Surrogate-model predictions

Cmcm SrSn(111) on I-42d CuGaSe2(110) by ML-r2SCAN+rVV10 (remark: this method failed a lab check: work of separation) → work of separation 1.16 J/m²
film of rutile IrO2 (100) on cubic InAs (110) by ML-r2SCAN+rVV10 (remark: this method failed a lab check: work of separation) → work of separation 1.92 J/m²
film of orthorhombic Rb2S3 (100) on zinc-blende AlSb (110) by ML-r2SCAN+rVV10 → work of separation 0.8 J/m²
film of cubic V3Ge (100) on β-Mo2N (001) by ML-r2SCAN+rVV10 → work of separation 3.89 J/m²
R-3m PtCoO2(01-12) on P42/mnm Ti2N(110) by ML-r2SCAN+rVV10 → work of separation 4.45 J/m²
film of cubic V3Ge (100) on cubic Ge (111) by ML-r2SCAN+rVV10 (remark: this method failed a lab check: work of separation) → work of separation 2.87 J/m²
F-43m InSb(110) on P42/mnm NiF2(110) by ML-r2SCAN+rVV10 → work of separation 0.67 J/m²
film of tetragonal V8N (110) on hexagonal Tm (0001) by ML-r2SCAN+rVV10 → work of separation 3.4 J/m²
film of cubic BAs (111)B on trigonal ZrSe2 (0001) by ML-r2SCAN+rVV10 → work of separation 0.83 J/m²
film of tetragonal FePd (001) on monoclinic Y2MoO6 (100) by ML-r2SCAN+rVV10 (remark: this method failed a lab check: work of separation) → work of separation 2.06 J/m²
Pm-3m CoGa(110) on I-43d Cu15Si4(110) by ML-r2SCAN+rVV10 → work of separation 2.86 J/m²
film of tetragonal TiAl3 (001) on pyrite CoS2 (100) by ML-r2SCAN+rVV10 → work of separation 3.21 J/m²